Values estimated by a neural network for real and hypothetical materials (not simulated directly)

[ML-r²SCAN] Sc–ZnO(0001) interface: interface energy = -7.1 J/m2
[ML-r2SCAN+rVV10] melt-quenched amorphous Ti₀.₄₅Si₀.₄₄Y₀.₁₁O₁.₉₄ (remark: a learned potential made the glass): Young modulus = 86 GPa
[ML-r²SCAN] NaTaN₂ [P-62m, #189]: modulus of rigidity (G) = 77 GPa
[ML-r²SCAN] Al₃Cu on an amorphous HfO₂ substrate (remark: a learned potential made the glass; this method failed a lab check): WF_eff = 3.4 eV
[ML-r2SCAN+rVV10] Rb₄La₃YTe₈ [R-3m, #166], at 300 kelvin: kL (no isotope scattering) = 1.9 W/m-K
[ML-r²SCAN] V2Zn3Si2 [C2/m]: modulus of rigidity (G) = 74 GPa
[ML-r2SCAN+rVV10] melt-quenched amorphous Si-N-C (15 at.% N and 11 at.% C, balance Si, 2.785 g/cc) (remark: a learned potential made the glass): Young modulus = 174 GPa
[ML-GGA-PBEsol] Zr₄SiN₂ [Cmcm, #63]: formation enthalpy = -1.4 eV atom⁻¹
[ML-r²SCAN] crystalline Zr₃TaN₄ on an amorphous ZrO₂ substrate (remark: a learned potential made the glass; this method failed a lab check): WF_eff = 3.7 eV
[ML-r²SCAN] ZnB₂O₄ (zinc metaborate) [I-4, #82], temperature: 300: average LTC at 300 K excluding isotope scattering, from r2SCAN Boltzmann transport calculations = 30 W/m-K
[ML-r²SCAN] TiRhPtAu [I-4m2, #119]: predicted bandgap = 0.0 eV
[ML-r²SCAN] YMg₂ScAl₂Pt [I4/mmm, #139]: room-temperature resistivity = 31 μΩ-cm
[ML-r2SCAN+rVV10] Sr(001)/rhombohedral trifluoride-structured AlF₃(01−12) (remark: this method failed a lab check): W_sep = 1.1 J/m2
[ML-r2SCAN+rVV10] bilayer of CoNiS₄ (remark: this method failed a lab check): work of separation W_sep = 0.79 J/m2
[ML-r²SCAN] GaBiAl₄ [P4/mmm, #123], (100) slab: E_vac − EF = 4.2 eV
[ML-r2SCAN with HSE06 band edges] Na₂CN₂ (sodium cyanamide) [I4/mmm, #139], nitrogen self-interstitial, growth conditions giving the lowest defect formation energy (remark: further charges may be stable): defect formation energy at mid-gap = 4.3 eV